Surrogate-model predictions

{"compound": "film of NiF2(101) (P42/mnm) on TiO2(101) (P42/mnm)", "method": "ML-predicted r2SCAN+rVV10", "interfacial work of separation [J/m2]": 2.39}